# ML estimates for known or invented materials (not calculations)

According to ML-r2SCAN+rVV10, a CuZn(110) coating on niobium pentoxide (110) (remark: this method failed a lab check) has an interfacial cleavage energy of 0.83 J/m².